Approximate values from a learned model for real and hypothetical materials (not calculations)

ML-r2SCAN+rVV10 with HSE06 band edges gives a substitutional P impurity at the Se site (P_{Se}) in InSbSe [Pm] (growth conditions giving the lowest defect formation energy) (remark: further charges may be stable) an E_form (EF at midgap) of 0.65 eV.
ML-r2SCAN with HSE06 band edges gives a substitutional Nd impurity at the Na site (Nd_{Na}) in Na5AlO4 (sodium aluminum oxide) [Pbca] (growth conditions giving the lowest defect formation energy) (remark: further charges may be stable) an E_form (EF at midgap) of -0.40 eV.
ML-r2SCAN with HSE06 band edges predicts that a Se vacancy defect (Vac_{Se}) in BeSe (beryllium selenide) [P6_3mc] (growth conditions giving the lowest defect formation energy) (remark: further charges may be stable) has an E_form (EF at midgap) of 3.33 eV.
an ML model of the study of a defect (r2SCAN, against HSE06's band edges) gives a N interstitial (N_{i}) in Sr9Sn3O2 (strontium tin oxide) [P-3m1] (remark: further charges may be stable) a formation energy of the defect with the Fermi level at mid-gap, under growth conditions that favour it of 0.39 eV.
an ML model of the study of a defect (r2SCAN, against HSE06's band edges) predicts that a substitutional Mg impurity at the Cu site (Mg_{Cu}) in Cu6Zn3Sn3Se4S8 [Cm] (remark: further charges may be stable) has a formation energy of the defect with the Fermi level at mid-gap, under growth conditions that favour it of 0.51 eV.
ML-r2SCAN+rVV10 with HSE06 band edges predicts that a S-on-Bi antisite (S_{Bi}) in InBiSb2Se3S3 [P2_1] (growth conditions giving the lowest defect formation energy) (remark: further charges may be stable) has an E_form (EF at midgap) of 1.23 eV.
ML-r2SCAN with HSE06 band edges gives a substitutional K impurity at the Ba site (K_{Ba}) in Ba2SiO4 [Pnma] (growth conditions giving the lowest defect formation energy) (remark: further charges may be stable) an E_form (EF at midgap) of -1.22 eV.
ML-r2SCAN with HSE06 band edges predicts that a Ga-on-Mg antisite (Ga_{Mg}) in MgGa4O7 (magnesium gallium oxide) [C2/c] (growth conditions giving the lowest defect formation energy) (remark: further charges may be stable) has an E_form (EF at midgap) of -0.96 eV.